Estimates for ideal, clean interfaces

1. cubic Cu(111) on top of orthorhombic BaAg2(121): estimated r2SCAN+rVV10 W_sep 1.94 J m⁻²
2. cubic LuIr2(111) on top of W(100) (Im-3m): estimated r2SCAN+rVV10 W_sep 5.52 J m⁻²
3. cubic CdSe(110) on top of cubic CuCl(110): estimated r2SCAN+rVV10 W_sep 0.33 J m⁻²
4. rhombohedral Bi2Se3(0001) on top of cubic BP(111)B: estimated r2SCAN+rVV10 W_sep 0.32 J m⁻²
5. cubic PdGa(100) on top of rhombohedral NaInS2(10-14): estimated r2SCAN+rVV10 (remark: this method failed a lab check: work of separation) W_sep 0.72 J m⁻²
6. P-6m2 MoP(10-11) on Fm-3m NaBr(110): estimated r2SCAN+rVV10 (remark: this method failed a lab check: work of separation) W_sep 0.72 J m⁻²
7. orthorhombic HfSi(001) on top of tetragonal TiAlN2(001) [rock salt (100)]: estimated r2SCAN+rVV10 W_sep 1.94 J m⁻²
8. cubic LaCd(111) on top of hexagonal Tc(10-11): estimated r2SCAN+rVV10 W_sep 3.17 J m⁻²
9. CuZn(110) bonded to C49-structured HfSi2(101): estimated r2SCAN+rVV10 (remark: this method has passed no lab check, and failed one on pairs that react) W_sep 2.47 J m⁻²
10. tetragonal Ta2Se(001) on top of tetragonal TaNi2(112): estimated r2SCAN+rVV10 W_sep 1.48 J m⁻²
11. orthorhombic Ag3Sn(100) on top of tetragonal HfO2(100): estimated r2SCAN+rVV10 (remark: this method failed a lab check: work of separation) W_sep 0.8 J m⁻²
12. R-3m Ba2PCl(0001) on Pnnm InS(010): estimated r2SCAN+rVV10 W_sep 0.64 J m⁻²
13. cubic Ti3AlC(100) on top of tetragonal AgIn5Se8(001): estimated r2SCAN+rVV10 (remark: this method failed a lab check: work of separation) W_sep 2.65 J m⁻²
14. tetragonal CoSn2(110) on top of hexagonal WC(10-10): estimated r2SCAN+rVV10 W_sep 2.89 J m⁻²
15. tetragonal WSi2(101) on top of orthorhombic AgCd2GaS4(010): estimated r2SCAN+rVV10 (remark: this method failed a lab check: work of separation) W_sep 1.26 J m⁻²
16. cubic HfMo2(100) on top of orthorhombic MoO3(100): estimated r2SCAN+rVV10 (remark: this method failed a lab check: work of separation) W_sep 4.21 J m⁻²